To the reader: each result here is what a machine-learned model estimates the named functional would give, not a calculation or measurement. Some random noise has been added.

With ML-r2SCAN+rVV10, the impurity-modified work of separation for the Os (0001)-on-tetragonal zirconia-type HfO₂ (101) interface carrying 8.9 Mn atoms per square nanometre (remark: this method failed a lab check: a work of adhesion's change between two substrates) is 2.7 J/m^2.
The work of separation (relaxed separated slabs minus the joined interface, per unit area, with the impurity on its preferred side) for the Cu (111)/Si-terminated W₅Si₃ (110) stack with 12.0 H atoms per square nanometre between the layers (remark: not checked against measurements), according to ML-r²SCAN, is 0.63 J/m^2.
For a film of AgMg (110) on IrO₂ (100) with B at a dose of 1.4e15 cm^-2 at the interface (remark: not checked against measurements), the ML-r²SCAN work of separation (relaxed separated slabs minus the joined interface, per unit area, with the impurity on its preferred side) is 2.3 J/m^2.
For a system consisting of the Sb (0001)-on-LaOBr (001) interface carrying 3.6e14 atoms/cm² of P (remark: this method failed a lab check: a work of adhesion's change between two substrates), the ML-r2SCAN+rVV10 relaxed separation energy per unit area is 0.3 J/m^2.
For Ba (110) deposited over O impurities at 7.7e14 cm⁻² on Ni₂Si (100) (remark: not checked against measurements), the work of adhesion (energy per area to part the interface into relaxed surfaces, leaving the impurity where the energy is lower) at the ML-r²SCAN level of theory is 0.4 J/m^2.
For the work of adhesion (energy per area to part the interface into relaxed surfaces, leaving the impurity where the energy is lower) for the Ir (111)/Ta₂O₅ (111) interface after the addition of a sheet density of 6.0e14 F atoms per cm² (remark: this method failed a lab check: a work of adhesion's change between two substrates), the ML-r2SCAN+rVV10 value is about 1.5 J/m^2.
The value we adopt for the ML-r²SCAN relaxed film-substrate work of separation of the Rh (111)/PdCoO₂ (011̄2) boundary decorated with 4.4e14 atoms/cm² of Zr (remark: not checked against measurements) is 2.3 J/m^2.
In ML-r²SCAN, the film-substrate work of separation (including relaxation, with the impurity remaining on the surface where it is more stable) associated with the Rh (111)/ThO₂ (111) junction incorporating 0.56 ML of C (remark: not checked against measurements) is 1.2 J/m^2.
What does ML-r2SCAN+rVV10 give for the relaxed work of separation of the Sn (100)-on-C49-type TiSi₂ (010) interface carrying Cr impurities at 8.0e14 cm⁻² (remark: this method has passed no lab check, and failed one on pairs that react)? about 2.9 J/m^2.
This section concerns the Sn (100)/corundum-type Al₂O₃ (0001) junction incorporating 6.0 C atoms per square nanometre (remark: not checked against measurements), whose relaxed separation work (lower of the values for leaving the impurity on the film or on the substrate) in ML-r²SCAN is 0.3 J/m^2.
